Approximate values: calculated results with some random noise added.

The entry for the W(O) alloy at 700 K records the approximate r²SCAN free energy of solute segregation to grain boundaries as -3.1 eV.
The approximate r²SCAN prediction for the free energy of solute segregation to grain boundaries of the Cu(Pb) alloy at 700 K is about -1.0 eV.
Here the free energy of solute segregation to grain boundaries for the Cu(Mn) alloy at 900 K is given by approximate r²SCAN as about -0.4 eV.
Density functional theory with approximate r²SCAN puts the free energy of solute segregation to grain boundaries for I dissolved in Co (hcp) at 700 K at -0.50 eV.
The value we adopt for the approximate r²SCAN free energy of solute segregation to grain boundaries of the Pd(H) alloy at 550 K is -0.2 eV.
With the approximate r²SCAN functional, the free energy of solute segregation to grain boundaries for the Pd(F) alloy at 700 K works out to -0.49 eV.
The approximate r²SCAN value of the free energy of solute segregation to grain boundaries for the W(P) alloy at 900 K is about -2.39 eV.
When the Ag(Nb) alloy at 450 K is treated with approximate r²SCAN, the free energy of solute segregation to grain boundaries is -0.13 eV.
At the approximate r²SCAN level, the free energy of solute segregation to grain boundaries for the W(Bi) alloy at 600 K is -2.46 eV.
Our approximate r²SCAN estimate of the free energy of solute segregation to grain boundaries for the Al(W) alloy at 500 K is about -0.42 eV.
The approximate r²SCAN result for the free energy of solute segregation to grain boundaries of the Pd(Au) alloy at 800 K is 0.0 eV.
Approximate r²SCAN free energy of solute segregation to grain boundaries for H in Mo at 600 K: about -0.63 eV.
The free energy of solute segregation to grain boundaries that approximate r²SCAN assigns to the Al(Se) alloy at 600 K is about -0.74 eV.
For Sr in Au at 600 K, the approximate r²SCAN free energy of solute segregation to grain boundaries is -0.80 eV.
